Estimated by a model fitted to DFT

Q: What does ML-predicted r2SCAN+rVV10 give for Al(001) on Ti-ended Ti3SiC2(0001) (312 MAX structure) (remark: this method has passed no lab check, and failed one on pairs that react)?
A: The W_sep is 4 J m-2.

Task: estimate the ML-predicted r2SCAN+rVV10 result for Im-3m Cr(111)/P-1 HfZrO4(001) [baddeleyite (001)] (remark: this method failed a lab check: work of separation).
Answer: W_sep 2.17 J m-2

Task: estimate the ML-predicted r2SCAN+rVV10 result for R-3 Mo3Te4(11-20)/Fm-3m ZrC(100).
Answer: W_sep 0.84 J m-2

Task: estimate the ML-predicted r2SCAN+rVV10 result for Fd-3m ZrMo2(111)/Fm-3m Pd(111).
Answer: W_sep 5.29 J m-2

Task: estimate the ML-predicted r2SCAN+rVV10 result for P4/nmm BaHCl(001)/R3m Ga3PO7(11-20).
Answer: W_sep 1.3 J m-2

Q: What does ML-predicted r2SCAN+rVV10 give for Pm-3m ZrIr3(100)/Pm-3n Mo3Ge(100)?
A: The W_sep is 5.31 J m-2.

Task: estimate the ML-predicted r2SCAN+rVV10 result for F-43m CdS(110)/Imma BaPbO3(100).
Answer: W_sep 1.24 J m-2

Task: estimate the ML-predicted r2SCAN+rVV10 result for Fm-3m ZrC(100)/Fm-3m ThP(100).
Answer: W_sep 1.3 J m-2